Output of a DFT surrogate for known or invented materials (not first-principles results):

Hf2NbCuNi10Pt (space group R3m)
functional: ML-r²SCAN
remark: probably metallic, and in good metals electrons carry most of the heat
theoretical minimum κ_L: 1.19 W m-1 K-1

C2HCuN4O2 (space group P212121)
functional: ML-r2SCAN+rVV10
theoretical minimum κ_L: 0.98 W m-1 K-1

CaVCoP2 (space group P-1)
functional: ML-r²SCAN
remark: probably metallic, and in good metals electrons carry most of the heat
theoretical minimum κ_L: 1.02 W m-1 K-1

BeGaCr4O8 (space group F-43m)
functional: ML-r²SCAN
theoretical minimum κ_L: 2.06 W m-1 K-1

Y4Nb8Al3Zn2C5 (space group P4/mmm)
functional: ML-r²SCAN
remark: probably metallic, and in good metals electrons carry most of the heat
theoretical minimum κ_L: 1.18 W m-1 K-1

Sn2ZnC (space group Cmcm)
functional: ML-r²SCAN
remark: probably metallic, and in good metals electrons carry most of the heat
theoretical minimum κ_L: 0.619 W m-1 K-1

ordered Ca8Hf0.5Zr0.5MgNb (space group Pmc21)
functional: ML-r²SCAN
remark: probably metallic, and in good metals electrons carry most of the heat
theoretical minimum κ_L: 0.466 W m-1 K-1

NbAg2 (space group Fd-3m)
functional: ML-r²SCAN
remark: probably metallic, and in good metals electrons carry most of the heat
theoretical minimum κ_L: 0.767 W m-1 K-1

ORh2 (space group I4/mmm)
functional: ML-r²SCAN
remark: probably metallic, and in good metals electrons carry most of the heat
theoretical minimum κ_L: 1.16 W m-1 K-1

Sc5MnSi2Pd4 (space group Imm2)
functional: ML-r²SCAN
remark: probably metallic, and in good metals electrons carry most of the heat
theoretical minimum κ_L: 0.91 W m-1 K-1

YSn3Pd3Rh (space group Pm)
functional: ML-r²SCAN
remark: probably metallic, and in good metals electrons carry most of the heat
theoretical minimum κ_L: 0.621 W m-1 K-1

Ag2Sc2AsO6 (space group C2/m)
functional: ML-r²SCAN
theoretical minimum κ_L: 0.96 W m-1 K-1

Li2MgAs2 (space group Cm)
functional: ML-r2SCAN+rVV10
theoretical minimum κ_L: 0.824 W m-1 K-1

Sr2Si2Bi2S9 (space group P21/c)
functional: ML-r2SCAN+rVV10
theoretical minimum κ_L: 0.539 W m-1 K-1

Sr2Rh3Ge2 (space group Pmma)
functional: ML-r²SCAN
remark: probably metallic, and in good metals electrons carry most of the heat
theoretical minimum κ_L: 0.654 W m-1 K-1

HfY3Au2 (space group Fmm2)
functional: ML-r²SCAN
remark: probably metallic, and in good metals electrons carry most of the heat
theoretical minimum κ_L: 0.465 W m-1 K-1

Nb5Pt2 (space group I4/mmm)
functional: ML-r²SCAN
remark: probably metallic, and in good metals electrons carry most of the heat
theoretical minimum κ_L: 0.771 W m-1 K-1

CsBH4 (space group P42/nmc)
functional: ML-r²SCAN
theoretical minimum κ_L: 0.552 W m-1 K-1

MnIn2Zn (space group Fm-3m)
functional: ML-r²SCAN
remark: probably metallic, and in good metals electrons carry most of the heat
theoretical minimum κ_L: 0.548 W m-1 K-1

Ta3Sr3B4 (space group I422)
functional: ML-r²SCAN
remark: probably metallic, and in good metals electrons carry most of the heat
theoretical minimum κ_L: 0.674 W m-1 K-1

ThPdSn (space group P-62m)
functional: ML-r²SCAN
remark: probably metallic, and in good metals electrons carry most of the heat
theoretical minimum κ_L: 0.547 W m-1 K-1

Hf3Zr2Fe5Ge3C2 (space group Pm)
functional: ML-r²SCAN
remark: probably metallic, and in good metals electrons carry most of the heat
theoretical minimum κ_L: 1.08 W m-1 K-1

LaZn2Ga3 (space group P4/mmm)
functional: ML-r²SCAN
remark: probably metallic, and in good metals electrons carry most of the heat
theoretical minimum κ_L: 0.698 W m-1 K-1

ZnTe9Pt2Au3 (space group Cmmm)
functional: ML-r²SCAN
remark: probably metallic, and in good metals electrons carry most of the heat
theoretical minimum κ_L: 0.377 W m-1 K-1

InSe3 (space group Cmcm)
functional: ML-r2SCAN+rVV10
remark: probably metallic, and in good metals electrons carry most of the heat
theoretical minimum κ_L: 0.399 W m-1 K-1

TiRh3N (space group Pm-3m)
functional: ML-r²SCAN
remark: probably metallic, and in good metals electrons carry most of the heat
theoretical minimum κ_L: 1.33 W m-1 K-1

Y3AsTe2 (space group P-3m1)
functional: ML-r2SCAN+rVV10
remark: probably metallic, and in good metals electrons carry most of the heat
theoretical minimum κ_L: 0.592 W m-1 K-1

V2Pt9Ag (space group Pbam)
functional: ML-r²SCAN
remark: probably metallic, and in good metals electrons carry most of the heat
theoretical minimum κ_L: 0.813 W m-1 K-1

Ge10Ga3Sb3 (space group P-62m)
functional: ML-r²SCAN
remark: probably metallic, and in good metals electrons carry most of the heat
theoretical minimum κ_L: 0.661 W m-1 K-1

V6Mo (space group C2/m)
functional: ML-r²SCAN
remark: probably metallic, and in good metals electrons carry most of the heat
theoretical minimum κ_L: 1.07 W m-1 K-1

PmP2O4 (space group I41/amd)
functional: ML-r2SCAN+U
theoretical minimum κ_L: 0.96 W m-1 K-1

Ba2Ca6NbSb3 (space group R-3)
functional: ML-r²SCAN
theoretical minimum κ_L: 0.404 W m-1 K-1